1. Rh$_2$Ge/Si(110) contact, with segregated Sn: ML-r2SCAN with HSE06 band edges (remark: this method failed a lab check) barrier height Φ$_{Bn}$ 0.61 eV
2. ScRh$_3$/AlSb(001) contact: ML-r2SCAN with HSE06 band edges (remark: this method failed a lab check) barrier height Φ$_{Bn}$ 0.92 eV
3. MoIr$_3$/AlGaN$_2$(10-10) contact: ML-r2SCAN with HSE06 band edges (remark: this method failed a lab check) barrier height Φ$_{Bn}$ 2.13 eV
4. HfSi$_2$/GaN(000-1) contact: ML-r2SCAN with HSE06 band edges (remark: this method failed a lab check) barrier height Φ$_{Bn}$ 0.90 eV